Estimates, from a fitted model

For each compound: ML-estimated Debye temperature θ_D [kelvin]; ML-estimated thermal conductivity [W/(m K)]; ML-estimated rigidity modulus [GPa]; ML-estimated formation enthalpy [eV/atom]; ML-estimated mean atomic volume [Å³]
tetragonal Cr2CaAs2 (No. 139) | 273 18 30.3 -0.60 18.66
Fe3Al22H8 | 548 26 54 -0.11 12.89
In0.95Sn0.05 | 124 37 8.4 -0.03 26.4
LuP2Pt4 | 218 8 49.8 -0.88 15.88
Sn6Zn6Er | 255 20 32.2 -0.18 21.4
F2 | 157 2.3 3.52 -0.22 15.15
CdLa6As15 | 261 1.5 35.0 -0.97 24.4
SnCu2Te4 | 178 2.3 15.5 -0.19 28.2
Ta0.96Fe1.04P | 466 9 142 -0.78 12.73
Sr2Fe0.9Ni0.1TeO6 | 439 3.5 64 -2.33 12.46
AlSbSe3S | 181 1.1 11.3 -0.57 27.7
cubic Nb3Au0.4Pt0.6 (No. 223) | 299 8 85 -0.28 17.34
Co4TiSi | 472 10 97 -0.45 11.73
PrEu3Re4Si11Pt3 | 308 3.7 69 -0.72 17.72
Mg2LiBa | 232 20 12.6 -0.09 31.1
V0.1Te0.9 | 136 1.0 12.3 -0.10 31.4
In6Ti3H12Sb2N4 | 241 3.5 19.4 -0.25 14.34
Pt0.02Ag0.98 | 228 360 31.5 0.00 16.97
InMn2Yb | 251 5.0 38.9 -0.23 20.2
Ir2In2O7 | 403 7.6 80 -1.33 11.42
CaAs2Ir2 | 216 6.7 33.0 -0.68 18.93
Sc0.4Bi1.6Rh3.5S2 | 229 1.9 43.4 -0.53 17.81
hexagonal CeSSn (No. 189) | 246 4.5 37.2 -1.59 25.7
hexagonal Ni9Sc2Pr (No. 194) | 368 15 61 -0.39 13.69
Mo2HgCs2O8 | 176 0.8 10.8 -1.92 20.1
orthorhombic MoHfP (No. 62) | 411 13 123 -1.01 15.62
LiIr2B2 | 346 25 74 -0.44 11.64
Ag4Tl4BaSe5 | 145 0.25 14.9 -0.51 26.3
SrSb6Si2Ni4O24 | 496 3.5 73 -1.91 11.46
Cu2P2Y | 364 18 56 -0.82 16.10
RuHf2 | 267 25 52 -0.54 18.89
TmBPt3 | 270 26 77 -0.91 15.12